Surrogate-model predictions

When interstitial Fe next to interstitial Si in diamond cubic Si (Fd-3m) is calculated with ML-DFT-HSE06, the binding energy of the complex (Fe<sub>i</sub><sup>0</sup> + Si<sub>i</sub><sup>-1</sup> ⇌ (Fe<sub>i</sub>–Si<sub>i</sub>)<sup>-1</sup>, isolated defects minus complex) is 1.55 eV.

We ran ML-DFT-HSE06 on a pair made of a K interstitial and In incorporated on the Zr sublattice in monoclinic zirconium oxide and found that its binding energy of the complex (In<sub>Zr</sub><sup>-1</sup> + K<sub>i</sub><sup>-1</sup> ⇌ (In<sub>Zr</sub>–K<sub>i</sub>)<sup>-2</sup>, isolated defects minus complex) is 0.43 eV.

We ran ML-predicted DFT-HSE06 on a pair made of Cl incorporated on the O sublattice and Cd incorporated on the Sn sublattice in alpha-stannous oxide and found that its binding energy of the complex (Fermi energy at the valence band edge, isolated defects minus complex) is 0.19 eV.

We ran estimated DFT-HSE06 on a pair made of Mg incorporated on the Zn sublattice and Mg incorporated on the Zn sublattice in zincite (zinc(II) oxide) and found that its binding energy of the complex (Fermi energy at the valence band edge, isolated defects minus complex) is -0.01 eV.

When a vacancy of N next to interstitial O in beta-Si3N4 (P63/m) is calculated with ML-DFT-HSE06, the binding energy of the complex (V<sub>N</sub><sup>+1</sup> + O<sub>i</sub><sup>+1</sup> ⇌ (V<sub>N</sub>–O<sub>i</sub>)<sup>+2</sup>, isolated defects minus complex) is 3.03 eV.

We ran surrogate DFT-HSE06 on a pair made of Sc incorporated on the Hf sublattice and Ca incorporated on the Hf sublattice in monoclinic ordered Hf<sub>0.5</sub>Zr<sub>0.5</sub>O<sub>2</sub> (#7) (an ordered alloy) and found that its binding energy of the complex (neutral defects, isolated defects minus complex) is 0.77 eV.

We ran surrogate DFT-HSE06 on a pair made of a Cu interstitial and substitutional Si in diamond-cubic germanium (#227) and found that its binding energy of the complex (neutral defects, isolated defects minus complex) is 0.04 eV.

We ran ML-DFT-HSE06 on a pair made of P incorporated on the O sublattice and F incorporated on the O sublattice in tetragonal strontium titanium oxide (#140) and found that its binding energy of the complex (Fermi energy at mid-gap, isolated defects minus complex) is -0.02 eV.